Estimated by a model fitted to DFT

## Pm-3m RuAl(110) on P4/mcc NbTe4(111)
ML-estimated r2SCAN+rVV10 results
ideal work of separation: 2.03 J/m²

## YScO3(100) [Pnma] grown on CuInO2(11-20) [R-3m]
ML-estimated r2SCAN+rVV10 results
ideal work of separation: 1.49 J/m²

## PdTe2(0001) [P-3m1] grown on Co2Al9(101) [P21/c]
ML-estimated r2SCAN+rVV10 results
ideal work of separation: 1.66 J/m²

## Cmcm Pd3S(001) on Fd-3m La2Hf2O7(110)
ML-estimated r2SCAN+rVV10 results
remark: this method failed a lab check: work of separation
ideal work of separation: 0.92 J/m²

## YGe(001) [Cmcm] grown on LaMg(100) [Pm-3m]
ML-estimated r2SCAN+rVV10 results
ideal work of separation: 1.74 J/m²

## SrNb4O6(001) [P4/mmm] grown on RuP2(010) [Pnnm]
ML-estimated r2SCAN+rVV10 results
remark: this method failed a lab check: work of separation
ideal work of separation: 1.37 J/m²

## I4/mmm Pa(110) on P6/mmm ScB2(10-11)
ML-estimated r2SCAN+rVV10 results
ideal work of separation: 3.46 J/m²

## P42/n Zr3Si(100) on Pm-3m CuAu3(100)
ML-estimated r2SCAN+rVV10 results
ideal work of separation: 3.73 J/m²

## Ni3P(110) [I-4] grown on ThOSe(001) [P4/nmm]
ML-estimated r2SCAN+rVV10 results
remark: this method failed a lab check: work of separation
ideal work of separation: 1.01 J/m²

## ZrMo2(110) [Fd-3m] grown on GaN(110) [F-43m]
ML-estimated r2SCAN+rVV10 results
remark: this method failed a lab check: work of separation
ideal work of separation: 3.69 J/m²

## Al(100) [Fm-3m] grown on K(110) [Im-3m]
ML-estimated r2SCAN+rVV10 results
ideal work of separation: 0.77 J/m²

## Sc5Si3(10-10) [P63/mcm] grown on ScAs(100) [Fm-3m]
ML-estimated r2SCAN+rVV10 results
ideal work of separation: 1.94 J/m²